Estimates from a network trained on simulations for materials that may not exist (not simulated directly)

At the ML-r2SCAN level, La2GaCo6B5 in No. 12 shows an E_f of -0.4 eV per atom.

At the ML-r2SCAN+rVV10 with HSE06 band edges level, AuSn(10-10) deposited on MoO3(100) (remark: this method failed a lab check) shows a φ_Bn of 0.3 eV.

According to ML-r2SCAN, Sr2CaSnS4 in No. 10 has an effective mass (holes) of 0.8 m₀.

At the ML-RPBE level, CuGa(100) in No. 62 shows a surface energy of 0.7 J m-2.